compound & symmetry & method & phonon contribution to the Helmholtz free energy (T = 600 K) [meV per atom] \\
\hline
YAlTeO6 & P-31c & ML-r2SCAN & -15 \\